Surrogate-model predictions

Within ML-predicted r²SCAN+rVV10, rhombohedral Sb₂Te₂Se(0001) deposited on rhombohedral KYS₂(0001) is found to have a work of separation of 0.24 J/m2.
Within ML-predicted r²SCAN+rVV10, P63/mmc Hf(10-11) on Fm-3m Au(111) is found to have a work of separation of 3.96 J/m2.
perovskite LaRhO₃(110) deposited on rhombohedral LaAlO₃(0001) was studied in ML-predicted r²SCAN+rVV10, where its work of separation equals 2.13 J/m2.
orthorhombic YGe₃(001) deposited on perovskite SrBiO₃(011) was studied in ML-predicted r²SCAN+rVV10 (remark: this method failed a lab check: work of separation), where its work of separation equals 2.11 J/m2.
Pm-3m TbMg(110) on P63/mmc Ru(0001) was studied in ML-predicted r²SCAN+rVV10, where its work of separation equals 3.69 J/m2.
I4/mmm NbPd3(001) on P-4m2 InGaAs2(001) [zincblende (100)] was studied in ML-predicted r²SCAN+rVV10 (remark: this method failed a lab check: work of separation), where its work of separation equals 2.6 J/m2.
tetragonal Zr₃Ge(100) deposited on tetragonal BiOI(001) was studied in ML-predicted r²SCAN+rVV10 (remark: this method failed a lab check: work of separation), where its work of separation equals 1.01 J/m2.
orthorhombic Nb₂B₃(010) deposited on orthorhombic NiSi(001) was studied in ML-predicted r²SCAN+rVV10, where its work of separation equals 3.97 J/m2.
cubic HoTl(110) deposited on CsCl-type HoHg(111) was studied in ML-predicted r²SCAN+rVV10, where its work of separation equals 2.01 J/m2.
orthorhombic Bi₂TeO₅(100) deposited on tetragonal HfO₂(100) was studied in ML-predicted r²SCAN+rVV10, where its work of separation equals 1.07 J/m2.
rutile IrO₂(101) deposited on tetragonal CuGaTe₂(110) was studied in ML-predicted r²SCAN+rVV10 (remark: this method failed a lab check: work of separation), where its work of separation equals 1.16 J/m2.
Within ML-predicted r²SCAN+rVV10, CaCu5-type YCo₅(112̄1) deposited on SiC(110) (F4̄3m) (remark: this method failed a lab check: work of separation) is found to have a work of separation of 3.65 J/m2.
Within ML-predicted r²SCAN+rVV10, P63/mmc Co(10-10) on Pnma BaCO3(001) (remark: this method failed a lab check: work of separation) is found to have a work of separation of 0.45 J/m2.
hexagonal Mg(101̄0) deposited on tetragonal Hf₂Si(101) was studied in ML-predicted r²SCAN+rVV10, where its work of separation equals 2.06 J/m2.
Ga(010) on a Ta-terminated ε-TaN-structured TaN(0001) substrate was studied in ML-predicted r²SCAN+rVV10 (remark: this method has passed no lab check, and failed one on pairs that react), where its work of separation equals 4.15 J/m2.
Within ML-predicted r²SCAN+rVV10, antiperovskite Sr₃BiN(110) deposited on tetragonal AlInAs₂(100) [zincblende (110)] is found to have a work of separation of 0.77 J/m2.